ML estimates for materials that may not exist

formula	space group	functional	hydrostatic bulk modulus [GPa]
cubic La$_3$Ba$_2$B$_2$N$_3$	Fd-3m	ML-r2SCAN	59
trigonal ScAu$_2$	P321	ML-r2SCAN	127
monoclinic calcium molybdate (CaMoO$_4$)	P2/c	ML-r2SCAN	92
monoclinic Sr$_{16}$Al$_4$Zn$_{12}$Si$_{15}$	C2/m	ML-r2SCAN	51
tetragonal Y$_5$CdTe$_4$	I4/m	ML-r2SCAN+rVV10	62
rhombohedral SrIrZnSi	R3m	ML-r2SCAN	77
monoclinic Ca$_4$Er$_2$Pt$_9$Rh$_7$Pb$_2$	Pm	ML-r2SCAN	146
Sc6P5Se	Imma	ML-r2SCAN+rVV10	100
monoclinic H$_2$Mo$_2$N$_3$	C2/m	ML-r2SCAN	181
orthorhombic Sc$_9$Nb$_2$Pt$_8$Rh$_3$Se$_6$	Cmmm	ML-r2SCAN	126
hexagonal La$_3$Rh$_2$CrSn$_3$	P-62m	ML-r2SCAN	83
monoclinic YNa$_3$F$_7$	Cm	ML-r2SCAN	43
Ti2Al3V4Zn6Pd3Rh6	P1	ML-r2SCAN	173
rhombohedral Hf$_6$Sc$_7$Ga$_{16}$	R3m	ML-r2SCAN	104
cubic Mn$_4$Al$_2$V$_3$Ag$_9$	P-43m	ML-r2SCAN	102
BaFeO(NO4)	P-1	ML-r2SCAN	42
tetragonal LuNiO$_2$	P4/mmm	ML-r2SCAN+U	161
trigonal Zr$_2$ZnPdPt$_2$In$_2$	P-3	ML-r2SCAN	144
hexagonal SrRu$_2$	P6$_3$/mmc	ML-r2SCAN	119
tetragonal La$_4$NbFe$_5$	P4/mmm	ML-r2SCAN	58
tetragonal Cu$_2$MgPbSe$_4$	I-42m	ML-r2SCAN	56
tetragonal CuNiRhSi$_3$	I4/mmm	ML-r2SCAN	181
tetragonal Y$_2$VO$_2$	I4/mmm	ML-r2SCAN	116
Nd2Zn4Ge6IrRh7	Im-3m	ML-r2SCAN	160
orthorhombic TaFe$_4$Si$_2$	Pnnm	ML-r2SCAN	180
SrIn2O4	C2/m	ML-r2SCAN+rVV10	111
YHfAl8Ga6	Cmmm	ML-r2SCAN	85
Ti2NbGeC	Cmcm	ML-r2SCAN	183
rhombohedral Y$_3$Co$_8$Zn	R3m	ML-r2SCAN	119
tetragonal Y$_2$MnNi$_3$Ge$_4$	P4/mmm	ML-r2SCAN	121
orthorhombic Ag$_6$GaSb	Pmm2	ML-r2SCAN	91
cubic NbCo$_2$Rh	Fm-3m	ML-r2SCAN	215